Machine-learning estimates, not calculations

ML-r²SCAN+rVV10 gives RuAl (110)/PtSe₂ (0001) a work of separation (WoS) of 1.51 J/m^2.
ML-r²SCAN+rVV10 predicts that Ge (100)/NaYS₂ (0001) has a work of separation (WoS) of 0.41 J/m^2.
ML-r²SCAN+rVV10 predicts that anti-CdI2-structured Ta₂C (011̄1) covered by Na (110) (remark: this method has passed no lab check, and failed one on pairs that react) has an interfacial cleavage energy of 1.28 J/m^2.
ML-r²SCAN+rVV10 gives Fm-3m CaO(100) on Fd-3m C(100) a work of separation (WoS) of 1.79 J/m^2.
ML-r²SCAN+rVV10 gives ThNi₂ (101̄1)/Ag (100) a work of separation (WoS) of 2.19 J/m^2.
ML-r²SCAN+rVV10 predicts that InGaAs₂ (100) [zincblende (110)]/BaSnO₃ (110) has a work of separation (WoS) of 1.37 J/m^2.
ML-r²SCAN+rVV10 gives Ir (100)/DyH₂ (111) a work of separation (WoS) of 3.86 J/m^2.
ML-r²SCAN+rVV10 predicts that I41/amd WB(001) on Pm-3m TiRe(111) has a work of separation (WoS) of 5.01 J/m^2.
ML-r²SCAN+rVV10 predicts that F-43m NiMnSb(100) on F-43m AlSb(100) (remark: this method failed a lab check: work of separation) has a work of separation (WoS) of 2.14 J/m^2.
ML-r²SCAN+rVV10 gives Fm-3m PbSe(100) on Fm-3m RbF(100) a work of separation (WoS) of 0.3 J/m^2.
ML-r²SCAN+rVV10 gives anti-rutile-structured Ti₂N (101) covered by Tl (0001) (remark: this method has passed no lab check, and failed one on pairs that react) an interfacial cleavage energy of 1.82 J/m^2.
ML-r²SCAN+rVV10 predicts that TmIn₃ (110)/La₂Zr₂O₇ (110) (remark: this method failed a lab check: work of separation) has a work of separation (WoS) of 0.97 J/m^2.
ML-r²SCAN+rVV10 gives Y₅Ge₃ (101̄0)/LiZn (100) a work of separation (WoS) of 1.61 J/m^2.
ML-r²SCAN+rVV10 gives P4/mmm BaNb4O6(001) on Fm-3m GeTe(100) (remark: this method failed a lab check: work of separation) a work of separation (WoS) of 1.05 J/m^2.
ML-r²SCAN+rVV10 gives CuAl (001)/CaHI (001) (remark: this method failed a lab check: work of separation) a work of separation (WoS) of 0.41 J/m^2.
ML-r²SCAN+rVV10 predicts that P63/mmc TaS2(0001) on I4/mcm Mo5Ge3(101) has a work of separation (WoS) of 1.81 J/m^2.
ML-r²SCAN+rVV10 predicts that Ga (001)/AgCuS (001) (remark: this method failed a lab check: work of separation) has a work of separation (WoS) of 1.46 J/m^2.
ML-r²SCAN+rVV10 predicts that Hf (101̄1)/KI (100) (remark: this method failed a lab check: work of separation) has a work of separation (WoS) of 0.5 J/m^2.
ML-r²SCAN+rVV10 gives PdAs₂ (100)/KNdS₂ (101̄4) (remark: this method failed a lab check: work of separation) a work of separation (WoS) of 0.63 J/m^2.
ML-r²SCAN+rVV10 gives MnTe (0001)/CaSO₄ (001) a work of separation (WoS) of 0.19 J/m^2.
ML-r²SCAN+rVV10 predicts that Pm-3m Sc3InN(110) on F-43m SiC(110) (remark: this method failed a lab check: work of separation) has a work of separation (WoS) of 3 J/m^2.
ML-r²SCAN+rVV10 predicts that TbMg (110)/BaAu₂P₄ (001) (remark: this method failed a lab check: work of separation) has a work of separation (WoS) of 2.43 J/m^2.
ML-r²SCAN+rVV10 gives Pd₂B (110)/CdBr₂ (0001) [4H polytype] (remark: this method failed a lab check: work of separation) a work of separation (WoS) of 0.52 J/m^2.
ML-r²SCAN+rVV10 gives R-3m PtCoO2(0001) on P6422 TaSi2(0001) a work of separation (WoS) of 6.44 J/m^2.